Crystal; Symmetry; Theory; Result
Ni3Nb18Ta6C16; Imm2, No. 44; ML-r2SCAN, quasi-harmonic to first order; mean linear thermal expansion coefficient at 300 K from r2SCAN 5.3 ×10⁻⁶ K⁻¹
CoTaB3; Cmcm, No. 63; ML-r2SCAN; bulk modulus B_0 314 GPa